These calculated values have been blurred a little, so none is exact.

The approximate DFT (r2SCAN) value of the barrier to migration in the [0 0 1] direction for Si interstitial migration in rutile GeO2 (q = +2) (remark: At the lowest form or the saddle a carrier is only weakly bound, and spreads over much of the supercell) is 1.64 eV.
Within the approximate DFT (r2SCAN) approximation, the barrier to migration in the [0 0 1] direction for W interstitial migration in zircon-type ZrSiO4 (q = +6) takes the value about 1.59 eV.
When As interstitial migration in tetragonal TiSrO3 (q = +3) (remark: At the highest saddle the closed shell isn't the lowest electronic state) is treated with approximate hybrid DFT (HSE06), the 3D migration energy barrier E_m is 2.2 eV.
As for F interstitial migration in bulk 2H-MoS2 (q = -1) (remark: r2SCAN's barrier changed by -0.11 eV from the smaller supercell to the larger, so it may not be converged in the cell's size), the migration barrier within the (0 0 1) plane with approximate hybrid DFT (HSE06) comes out at 1.44 eV.
The approximate DFT (r2SCAN) value of the 3D migration energy barrier E_m for Si interstitial migration in zinc-blende ZnS (q = 0) (remark: At the highest saddle the closed shell isn't the lowest electronic state) is about 0.99 eV.
The predicted barrier to migration in the [0 0 1] direction for Cu interstitial migration in polar orthorhombic HfO2 (q = +2, unpaired electrons: 1), using approximate DFT (r2SCAN), is about 1.7 eV.
